Estimated by a model fitted to DFT

TbHg(100) on top of Cd(0001); surrogate r2SCAN+rVV10; ideal work of separation: 1.9 J m-2
Y₄C₅(010) on top of KCl(100); surrogate r2SCAN+rVV10 (remark: this method failed a lab check: work of separation); ideal work of separation: 0.5 J m-2
Pd(100) on top of PdAs₂(110); surrogate r2SCAN+rVV10; ideal work of separation: 3.1 J m-2
AlInN₂(110) [wurtzite (10-10)] on top of NaCl(110); surrogate r2SCAN+rVV10; ideal work of separation: 1.2 J m-2
Fd-3m YNi2(110) on Fd-3m LiGa(110); surrogate r2SCAN+rVV10; ideal work of separation: 2.7 J m-2
BiTi₈O₇(010) on top of Ba₃GeO(010); surrogate r2SCAN+rVV10 (remark: this method failed a lab check: work of separation); ideal work of separation: 1.1 J m-2
MoSe₂(0001) on top of Pd₃P₂S₈(0001); surrogate r2SCAN+rVV10; ideal work of separation: 0.1 J m-2
Ni(001) on Mo-ended Mo3Si(001) (A15 structure); surrogate r2SCAN+rVV10 (remark: this method has passed no lab check, and failed one on pairs that react); ideal work of separation: 4.1 J m-2
TiIr₃(111) on top of MgCu₂(110); surrogate r2SCAN+rVV10; ideal work of separation: 3.8 J m-2
Pd₄S(001) on top of TmMg(100); surrogate r2SCAN+rVV10; ideal work of separation: 4.7 J m-2
P63/mmc Zr3Al3C5(0001) on P63/m Nb3Se4(11-20); surrogate r2SCAN+rVV10; ideal work of separation: 1.3 J m-2
NbIr₃(110) on top of cubic ZnS(100); surrogate r2SCAN+rVV10 (remark: this method failed a lab check: work of separation); ideal work of separation: 2.5 J m-2
Bi(0001) bonded to C49-structured ZrSi₂(001); surrogate r2SCAN+rVV10 (remark: this method has passed no lab check, and failed one on pairs that react); ideal work of separation: 0.8 J m-2
TiH₂(112) on top of Mo(110); surrogate r2SCAN+rVV10; ideal work of separation: 3.3 J m-2
P63/mmc K3Sb(10-10) on P-4m2 AlInAs2(100) [zincblende (110)]; surrogate r2SCAN+rVV10; ideal work of separation: 0.4 J m-2
LaInO₃(110) on top of ZnSnF₆(01-12); surrogate r2SCAN+rVV10; ideal work of separation: 1.5 J m-2
Pnnm FeAs2(101) on P-43m Cu3TaTe4(100); surrogate r2SCAN+rVV10; ideal work of separation: 1 J m-2
ScSi(010) on top of SrSn(010); surrogate r2SCAN+rVV10; ideal work of separation: 0.9 J m-2
Fm-3m CaO(100) on R-3m BaGeF6(01-12); surrogate r2SCAN+rVV10; ideal work of separation: 0.5 J m-2
Ta₂C(10-10) on top of CuTe(001); surrogate r2SCAN+rVV10; ideal work of separation: 2.5 J m-2
ZrGe(010) on top of LaRu₂(100); surrogate r2SCAN+rVV10; ideal work of separation: 3 J m-2
BaSnO₃(100) on top of ZnAs(001); surrogate r2SCAN+rVV10; ideal work of separation: 1.2 J m-2
Re(10-11) on top of Al(110); surrogate r2SCAN+rVV10; ideal work of separation: 4.2 J m-2
BeO(10-10) on top of Bi₂GeO₅(110); surrogate r2SCAN+rVV10; ideal work of separation: 1.2 J m-2
SrTiN₂(001) on top of NaErS₂(0001); surrogate r2SCAN+rVV10; ideal work of separation: 0.7 J m-2
Imm2 Cu2GeTe3(101) on Fm-3m PbS(111); surrogate r2SCAN+rVV10 (remark: this method failed a lab check: work of separation); ideal work of separation: 0.4 J m-2
Pb(111) on top of Cu(100); surrogate r2SCAN+rVV10; ideal work of separation: 2 J m-2
Cu₃Ge(100) on top of AlInN₂(110) [wurtzite (10-10)]; surrogate r2SCAN+rVV10 (remark: this method failed a lab check: work of separation); ideal work of separation: 1.7 J m-2
Zn(0001) bonded to aluminium diboride-structured MgB₂(10−11); surrogate r2SCAN+rVV10 (remark: this method has passed no lab check, and failed one on pairs that react); ideal work of separation: 1.7 J m-2
hexagonal MoS₂(0001) on top of ZrSe₃(001); surrogate r2SCAN+rVV10; ideal work of separation: 0.3 J m-2
V₈N(100) on top of orthorhombic SrZrO₃(010); surrogate r2SCAN+rVV10 (remark: this method failed a lab check: work of separation); ideal work of separation: 2.4 J m-2
Zn₂PN₃(100) on top of GaPO₄(10-10); surrogate r2SCAN+rVV10; ideal work of separation: 0.7 J m-2